Rough figures, taken from calculations and perturbed at random

| formula | symmetry | system | theory | remark | result |
|---|---|---|---|---|---|
| C-type Y₂O₃ | - | N_O-V_Y associate | approximate HSE06 | - | E(4+/2+) - E_VBM 0.94 eV |
| β-Si₃N₄ | - | Ge_Si-V_N associate | approximate HSE06 | - | E(3+/+) - E_VBM -0.14 eV |
| BN | F4̄3m | C_B-Si_B associate | approximate HSE06 | at or just beyond a band edge in HSE06 | E_CBM - E(0/−) 0.52 eV |
| wurtzite AlN | - | Hf_Al-Li_Al associate | approximate HSE06 | - | binding energy Eb ((Hf_Al–Li_Al)[−] formed from Hf_Al[+] + Li_Al[2−], > 0 is attractive) 1.34 eV |
| β-Ga₂O₃ | - | sodium diffusing interstitially, q = +1 | approximate r2SCAN | - | migration energy along [0 1 0] 0.24 eV |
| rutile GeO₂ | - | indium diffusing interstitially, q = +3 | approximate r2SCAN | In r2SCAN a form with the displaced host atom further from the guest, or the host further rearranged, lies up to 0.5 eV below the lowest compact form | migration energy along [0 0 1] 0.97 eV |
| cubic CaF₂ | - | Na_Ca-V_Ca associate | approximate HSE06 | the host may rearrange around Na_Ca–v_Ca(-1) | E(−/2−) - E_VBM 2.46 eV |
| monoclinic ZrO2 | P21/c | N on O's site next to Si on Zr's site | approximate HSE06 | the host may rearrange around N_O–Si_Zr(+7); N_O–Si_Zr(+7) may not be converged | binding energy Eb (Fermi level at the host's own trapped hole's level, > 0 is attractive) 1.72 eV |
| ZnTe | F4̄3m | Cl_Te-V_Zn associate | approximate HSE06 | - | binding energy Eb ((Cl_Te–V_Zn)[0] formed from Cl_Te[+] + V_Zn[−], > 0 is attractive) 0.97 eV |
| wurtzite GaN | - | C_Ga-V_N associate | approximate HSE06 | C_Ga–v_N can rearrange into a lower defect | binding energy Eb ((C_Ga–V_N)[0] formed from C_Ga[+] + V_N[−], > 0 is attractive) 1.44 eV |
| zinc blende GaP | F4̄3m | N_P-Si_Ga associate | approximate HSE06 | - | binding energy Eb ((N_P–Si_Ga)[+] formed from N_P[0] + Si_Ga[+], > 0 is attractive) -0.09 eV |
| B1 MgO | - | V_Mg-Hᵢ associate | approximate HSE06 | - | E(0/−) - E_VBM 0.09 eV |
| wurtzite BeO | P63mc | vacancy of Be next to a vacancy of Be | approximate HSE06 | v_Be–v_Be(+2) can rearrange into a lower defect; v_Be–v_Be(+1) can rearrange into a lower defect; the host may rearrange around v_Be–v_Be(+1); v_Be–v_Be can rearrange into a lower defect | E(2+/+) - E_VBM -0.59 eV |
| 4H-SiC | - | As_Si-S_C associate | approximate HSE06 | - | binding energy Eb ((As_Si–S_C)[3+] formed from As_Si[+] + S_C[2+], > 0 is attractive) -1.45 eV |
| bixbyite In₂O₃ | Ia3̄ | N_O-V_In associate | approximate HSE06 | - | E(4+/2+) - E_VBM 1.15 eV |
| diamond (C) | - | Ge_C-Mg_C associate | approximate HSE06 | - | E(0/−) - E_VBM 4.28 eV |
| zinc blende InP | - | vacancy-assisted diffusion of substitutional aluminum on indium sites, q = -3 | approximate HSE06 | - | ΔEm for 3D migration 1.96 eV |
| zinc blende Si₀.₅Ge₀.₅ | - | As_Si-C_Si associate, long-range-ordered alloy | approximate HSE06 | As_Si–C_Si(+1) can rearrange into a lower defect; C_Si(0) can rearrange into a lower defect | binding energy Eb (n-type limit, EF = Ec, > 0 is attractive) -0.32 eV |
| cubic Sc₂O₃ | Ia3̄ | Zr_Sc-V_Sc associate | approximate HSE06 | at or just beyond a band edge in HSE06 | E(2−/4−) - E_VBM 5.35 eV |
| ZnGaInO₄ | P2/m | Si_Ga-V_In associate, long-range-ordered alloy | approximate HSE06 | Si_Ga–v_In can rearrange into a lower defect | E(−/2−) - E_VBM 1.47 eV |
| diamond-cubic Ge | Fd3̄m | V_Ge-Fᵢ associate | approximate HSE06 | - | binding energy Eb ((V_Ge–Fᵢ)[−] formed from V_Ge[0] + Fᵢ[−], > 0 is attractive) 1.51 eV |
| alpha-Al2O3 | R-3c | C on O's site next to Ge on Al's site | approximate HSE06 | - | E(0/−) - E_VBM 4.79 eV |
| m-HfO₂ | - | La_Hf-Lu_Hf associate | approximate HSE06 | - | binding energy Eb ((La_Hf–Lu_Hf)[2−] formed from La_Hf[−] + Lu_Hf[−], > 0 is attractive) -0.04 eV |
| diamond cubic Si | Fd-3m | Bi on Si's site next to interstitial Ni | approximate HSE06 | - | E(+/0) - E_VBM 0.94 eV |
| alpha-quartz SiO₂ | P3₂21 | V_Si-Hᵢ associate | approximate HSE06 | - | E(+/0) - E_VBM 2.68 eV |
| sphalerite ZnSe | - | Cl_Se-V_Se associate | approximate HSE06 | the host may rearrange around Cl_Se–v_Se(+1) | binding energy Eb (EF = Ev + Eg/2, > 0 is attractive) -0.41 eV |
| hexagonal La2O3 | P-3m1 | Y on La's site next to interstitial O | approximate HSE06 | the host may rearrange around O_i(+2) | binding energy Eb (Fermi level at the host's own trapped hole's level, > 0 is attractive) 0.45 eV |